# Values estimated by a neural network

| Formula | Method | Remark | n-type Schottky barrier [eV] |
|---|---|---|---|
| PdSi(011) (Pnma) on a BaHI(001) (P4/nmm) substrate | ML-r²SCAN+rVV10 with HSE06 band edges | this method failed a lab check | 1.58 |
| Au(100) (Fm$\bar{3}$m) on a GdInO$_3$(10$\bar{1}$0) (P6$_3$cm) substrate | ML-r²SCAN+rVV10 with HSE06 band edges | this method failed a lab check; 4f levels left out | 1.31 |
| Zr$_3$O(0001) (R$\bar{3}$c) on a BN(110) (F$\bar{4}$3m) substrate | ML-r²SCAN+rVV10 with HSE06 band edges | this method failed a lab check | 3.12 |
| NbAs(001) (I4$_1$md) on a BaTiO$_3$(010) (Amm2) substrate | ML-r²SCAN+rVV10 with HSE06 band edges | this method failed a lab check | 0.17 |